Estimated by a model fitted to DFT

We ran ML-estimated r2SCAN+rVV10 on I4/mmm TiH2(112) on I41/amd Sn(110) and found that its ideal work of separation (W_sep) is 1.62 J m-2.
When hexagonal Pm (0001) grown on orthorhombic CuSbS2 (001) is calculated with ML-estimated r2SCAN+rVV10 (remark: this method failed a lab check: work of separation), the ideal work of separation (W_sep) is 3.19 J m-2.
When orthorhombic ZrSi (001) grown on tetragonal PdHg (101) is calculated with ML-estimated r2SCAN+rVV10, the ideal work of separation (W_sep) is 2.65 J m-2.
When hexagonal Nb2AlC (0001) grown on trigonal SiO2 (10-10) is calculated with ML-estimated r2SCAN+rVV10 (remark: this method failed a lab check: work of separation), the ideal work of separation (W_sep) is 3.46 J m-2.
We ran ML-estimated r2SCAN+rVV10 on Cmc21 MoP2(010) on Pnma NdBO3(101) (remark: this method failed a lab check: work of separation) and found that its ideal work of separation (W_sep) is 0.6 J m-2.
We ran ML-estimated r2SCAN+rVV10 on face-centered cubic Ni (100) grown on monoclinic TiO (20-1) and found that its ideal work of separation (W_sep) is 3.59 J m-2.
We ran ML-estimated r2SCAN+rVV10 on rhombohedral MgAl2Se4 (0001) grown on hexagonal perovskite Ba5Ta4O15 (0001) and found that its ideal work of separation (W_sep) is 0.27 J m-2.
When Be(0001) on HfO2(111) (baddeleyite structure) is calculated with ML-estimated r2SCAN+rVV10 (remark: this method failed a lab check: a work of adhesion's change between two substrates), the separation work is 1.09 J m-2.